Estimates, from a fitted model

# ML-estimated characteristic Debye temperature [K]; ML-estimated linear thermal expansion coefficient [10⁻⁶/K]; ML-estimated bulk modulus [GPa]; ML-estimated heat of formation [eV/at.]
TaNbSi 407, 7.3, 210, -0.62
Br0.2Cl0.8 142, 47, 6.9, -0.13
LaNi0.32Co1.68Sb2 296, 14, 90, -0.62
RhMg2 347, 16, 73, -0.40
Nd2LaGe2 239, 12, 59, -0.88
As0.6P0.4 258, 14, 31, -0.02
Nb7Tm4Ge6 322, 10, 130, -0.67
Co6GeMo6 446, 9, 270, -0.12
FeZrSb 328, 11, 120, -0.59
KCaSb 222, 21, 25, -0.92
Nb2FeS4 363, 12, 90, -1.12
PtNb2 319, 8.0, 250, -0.42
PrTm 166, 12, 38, -0.07
LiKSiO3 521, 18, 60, -2.79
YCrTiTaHf 211, 7.4, 90, -0.05
Fe12Sc 441, 11, 150, -0.06
Fe3Er2Ge5 319, 13, 120, -0.49
MnSr2P2O8 428, 12, 78, -3.00
Rb0.8Cs0.2I 112, 44, 11, -1.73
Li0.291Ag0.009TaS2 254, 13, 77, -1.27
MoB0.6La1.4 219, 7.3, 74, -0.15
CrGaFe0.3Co1.7 395, 14, 190, -0.17
Bi4Ti5 214, 14, 72, -0.35
FeLuAsO 291, 14, 110, -1.88